Surrogate-model predictions

Task: estimate the ML-predicted r²SCAN+rVV10 result for Cd(0001) on top of spinel-type MgAl2O4(001) (remark: this method failed a lab check: a work of adhesion's change between two substrates).
Answer: interface separation energy 0.4 J/m²

Task: estimate the ML-predicted r²SCAN+rVV10 result for hexagonal Cr2AlC(10-10) deposited on orthorhombic VB(111).
Answer: work of separation per unit area 3 J/m²

Q: What does ML-predicted r²SCAN+rVV10 give for cubic InP(100) deposited on tetragonal Ba2CaWO6(001)?
A: The work of separation per unit area is 1.3 J/m².

Task: estimate the ML-predicted r²SCAN+rVV10 result for trigonal PtTe2(0001) deposited on cubic Ni(110).
Answer: work of separation per unit area 2.4 J/m²